Properties predicted by machine learning for possibly hypothetical materials.

CdS/Zn<sub>x</sub>Mg<sub>1−x</sub>S (x = 0.0625) interface on a (001) GaAs substrate by ML-HSE06+SOC (remark: this method failed a lab check) → E<sub>v</sub>(CdS) - E<sub>v</sub>(Zn<sub>0.0625</sub>Mg<sub>0.9375</sub>S) 0.9 eV
CdSe<sub>1−x</sub>Te<sub>x</sub> (x = 0.8125)/InSb interface on a (001) CdTe substrate by ML-HSE06+SOC (remark: this method failed a lab check) → E<sub>v</sub>(CdSe<sub>0.1875</sub>Te<sub>0.8125</sub>) - E<sub>v</sub>(InSb) -0.7 eV
Al0.875Ga0.125As/In0.25Al0.75As on GaAs(001) by ML-HSE06+SOC (remark: this method failed a lab check) → E<sub>v</sub>(Al<sub>0.875</sub>Ga<sub>0.125</sub>As) - E<sub>v</sub>(In<sub>0.25</sub>Al<sub>0.75</sub>As) -0.2 eV
In0.3125Ga0.6875As0.1875P0.8125/Zn0.0625Mg0.9375S on GaP0.25Sb0.75(110) by ML-HSE06+SOC (remark: this method failed a lab check) → E<sub>v</sub>(In<sub>0.3125</sub>Ga<sub>0.6875</sub>As<sub>0.1875</sub>P<sub>0.8125</sub>) - E<sub>v</sub>(Zn<sub>0.0625</sub>Mg<sub>0.9375</sub>S) 2.0 eV